Neural-network predictions for real and hypothetical materials (not simulated directly):

β-Al1.25In0.5Ga0.25O3/β-Ga2O3 on β-AlIn0.25Ga0.75O3(001)
functional: an ML model of a dielectric-dependent hybrid+SOC
remark: this method failed a lab check
valence band lineup (β-Al1.25In0.5Ga0.25O3 measured from β-Ga2O3): -0.08 eV

NaTa0.5Nb0.5O3/PbSn0.5Ti0.5O3 on Ba0.5Pb0.5SnO3(001)
functional: an ML model of a dielectric-dependent hybrid+SOC
remark: this method failed a lab check
valence band lineup (NaTa0.5Nb0.5O3 measured from PbSn0.5Ti0.5O3): -0.53 eV

Sr0.5Pb0.5ZrO3/PbHfO3 on LaIn0.5Lu0.5O3(001)
functional: an ML model of a dielectric-dependent hybrid+SOC
remark: this method failed a lab check
valence band lineup (Sr0.5Pb0.5ZrO3 measured from PbHfO3): 0.03 eV

CaZr0.5Hf0.5O3/PbSnO3 on SrZrO3(001)
functional: an ML model of a dielectric-dependent hybrid+SOC
remark: this method failed a lab check
valence band lineup (CaZr0.5Hf0.5O3 measured from PbSnO3): -0.93 eV

β-AlGaO3/β-AlIn0.5Ga0.5O3 heterojunction on β-Ga2O3(001)
functional: an ML model of a dielectric-dependent hybrid+SOC
remark: this method failed a lab check
valence band lineup (β-AlGaO3 measured from β-AlIn0.5Ga0.5O3): -0.17 eV

Ba0.5Ca0.5HfO3/CaSnO3 heterojunction on Ba0.5Ca0.5HfO3(001)
functional: an ML model of a dielectric-dependent hybrid+SOC
remark: this method failed a lab check
valence band lineup (Ba0.5Ca0.5HfO3 measured from CaSnO3): 0.17 eV

β-Al1.5Ga0.5O3/β-AlIn0.25Ga0.75O3 on β-AlGaO3(001)
functional: an ML model of a dielectric-dependent hybrid+SOC
remark: this method failed a lab check
valence band lineup (β-Al1.5Ga0.5O3 measured from β-AlIn0.25Ga0.75O3): -0.22 eV

SrSnO3/KNb0.25Sb0.75O3 on LaInO3(001)
functional: an ML model of a dielectric-dependent hybrid+SOC
remark: this method failed a lab check
valence band lineup (SrSnO3 measured from KNb0.25Sb0.75O3): -0.34 eV

Sr0.5Pb0.5HfO3/BaZrO3 heterojunction on SrTiO3(001)
functional: an ML model of a dielectric-dependent hybrid+SOC
remark: this method failed a lab check
valence band lineup (Sr0.5Pb0.5HfO3 measured from BaZrO3): 1.25 eV

β-Al0.5In0.25Ga1.25O3/β-AlGaO3 heterojunction on β-In0.25Ga1.75O3(010)
functional: an ML model of a dielectric-dependent hybrid+SOC
remark: this method failed a lab check
valence band lineup (β-Al0.5In0.25Ga1.25O3 measured from β-AlGaO3): 0.09 eV

SrZrO3/Ba0.5Pb0.5HfO3 heterojunction on LaScO3(001)
functional: an ML model of a dielectric-dependent hybrid+SOC
remark: this method failed a lab check
valence band lineup (SrZrO3 measured from Ba0.5Pb0.5HfO3): -0.95 eV

AgTaO3/SrTiO3 heterojunction on SrTiO3(001)
functional: an ML model of a dielectric-dependent hybrid+SOC
remark: this method failed a lab check
valence band lineup (AgTaO3 measured from SrTiO3): 0.35 eV

β-AlIn0.5Ga0.5O3/β-Al1.5In0.25Ga0.25O3 on β-Al1.25In0.25Ga0.5O3(−201)
functional: an ML model of a dielectric-dependent hybrid+SOC
remark: this method failed a lab check
valence band lineup (β-AlIn0.5Ga0.5O3 measured from β-Al1.5In0.25Ga0.25O3): 0.46 eV

Ba0.5Sr0.5Sn0.25Ti0.75O3/Ba0.5Pb0.5Sn0.25Ti0.75O3 heterojunction on PrScO3(001)
functional: an ML model of a dielectric-dependent hybrid+SOC
remark: this method failed a lab check
valence band lineup (Ba0.5Sr0.5Sn0.25Ti0.75O3 measured from Ba0.5Pb0.5Sn0.25Ti0.75O3): -0.46 eV

SrHfO3/BiAl0.25Sc0.75O3 heterojunction on PrScO3(001)
functional: an ML model of a dielectric-dependent hybrid+SOC
remark: this method failed a lab check
valence band lineup (SrHfO3 measured from BiAl0.25Sc0.75O3): -1.32 eV

β-Al0.5In0.25Ga1.25O3/β-(Al0.75Ga0.25)2O3 heterojunction on β-Ga2O3(010)
functional: an ML model of a dielectric-dependent hybrid+SOC
remark: this method failed a lab check
valence band lineup (β-Al0.5In0.25Ga1.25O3 measured from β-Al1.5Ga0.5O3): 0.23 eV

KTa0.5Nb0.5O3/SrZrO3 heterojunction on BaHf0.25Ti0.75O3(001)
functional: an ML model of a dielectric-dependent hybrid+SOC
remark: this method failed a lab check
valence band lineup (KTa0.5Nb0.5O3 measured from SrZrO3): 0.47 eV

LaAl0.75Sc0.25O3/AgSbO3 heterojunction on SmScO3(001)
functional: an ML model of a dielectric-dependent hybrid+SOC
remark: this method failed a lab check
valence band lineup (LaAl0.75Sc0.25O3 measured from AgSbO3): -0.70 eV

LaScO3/LaGaO3 heterojunction on CaZrO3(001)
functional: an ML model of a dielectric-dependent hybrid+SOC
remark: this method failed a lab check
valence band lineup (LaScO3 measured from LaGaO3): 0.01 eV

β-(Al0.125Ga0.875)2O3/β-Al1.25In0.25Ga0.5O3 heterojunction on β-In0.25Ga1.75O3(010)
functional: an ML model of a dielectric-dependent hybrid+SOC
remark: this method failed a lab check
valence band lineup (β-Al0.25Ga1.75O3 measured from β-Al1.25In0.25Ga0.5O3): 0.19 eV

β-AlGaO3/β-In0.25Ga1.75O3 on β-Al0.25In0.25Ga1.5O3(−201)
functional: an ML model of a dielectric-dependent hybrid+SOC
remark: this method failed a lab check
valence band lineup (β-AlGaO3 measured from β-In0.25Ga1.75O3): -0.24 eV

β-Ga2O3/β-(Al0.75In0.25)2O3 heterojunction on β-AlGaO3(010)
functional: an ML model of a dielectric-dependent hybrid+SOC
remark: this method failed a lab check
valence band lineup (β-Ga2O3 measured from β-Al1.5In0.5O3): 0.21 eV

NaSbO3/LaScO3 on BaZr0.75Ti0.25O3(001)
functional: an ML model of a dielectric-dependent hybrid+SOC
remark: this method failed a lab check
valence band lineup (NaSbO3 measured from LaScO3): -0.31 eV

Ca0.5Pb0.5Zr0.5Sn0.5O3/LaScO3 heterojunction on K0.5Ag0.5TaO3(001)
functional: an ML model of a dielectric-dependent hybrid+SOC
remark: this method failed a lab check
valence band lineup (Ca0.5Pb0.5Zr0.5Sn0.5O3 measured from LaScO3): 0.88 eV

PbSnO3/BiLuO3 heterojunction on KNb0.25Sb0.75O3(001)
functional: an ML model of a dielectric-dependent hybrid+SOC
remark: this method failed a lab check
valence band lineup (PbSnO3 measured from BiLuO3): -0.60 eV

KTaO3/Ba0.5Sr0.5Ti0.25Ge0.75O3 heterojunction on SrTiO3(001)
functional: an ML model of a dielectric-dependent hybrid+SOC
remark: this method failed a lab check
valence band lineup (KTaO3 measured from Ba0.5Sr0.5Ti0.25Ge0.75O3): -0.46 eV

β-(Al0.125Ga0.875)2O3/β-Al1.25In0.25Ga0.5O3 heterojunction on β-AlIn0.25Ga0.75O3(001)
functional: an ML model of a dielectric-dependent hybrid+SOC
remark: this method failed a lab check
valence band lineup (β-Al0.25Ga1.75O3 measured from β-Al1.25In0.25Ga0.5O3): 0.21 eV

CaSn0.25Ti0.75O3/KTa0.25Nb0.75O3 heterojunction on SrTiO3(001)
functional: an ML model of a dielectric-dependent hybrid+SOC
remark: this method failed a lab check
valence band lineup (CaSn0.25Ti0.75O3 measured from KTa0.25Nb0.75O3): -0.14 eV

PbHfO3/BaZrO3 on BaSnO3(001)
functional: an ML model of a dielectric-dependent hybrid+SOC
remark: this method failed a lab check
valence band lineup (PbHfO3 measured from BaZrO3): 1.06 eV

β-Al1.25In0.5Ga0.25O3/β-Al0.5In0.5GaO3 heterojunction on β-Al1.5Ga0.5O3(−201)
functional: an ML model of a dielectric-dependent hybrid+SOC
remark: this method failed a lab check
valence band lineup (β-Al1.25In0.5Ga0.25O3 measured from β-Al0.5In0.5GaO3): -0.31 eV

β-(In0.25Ga0.75)2O3/β-AlIn0.5Ga0.5O3 heterojunction on β-Ga2O3(010)
functional: an ML model of a dielectric-dependent hybrid+SOC
remark: this method failed a lab check
valence band lineup (β-In0.5Ga1.5O3 measured from β-AlIn0.5Ga0.5O3): 0.09 eV

KTa0.75Sb0.25O3/SrTiO3 on PrScO3(001)
functional: an ML model of a dielectric-dependent hybrid+SOC
remark: this method failed a lab check
valence band lineup (KTa0.75Sb0.25O3 measured from SrTiO3): -0.59 eV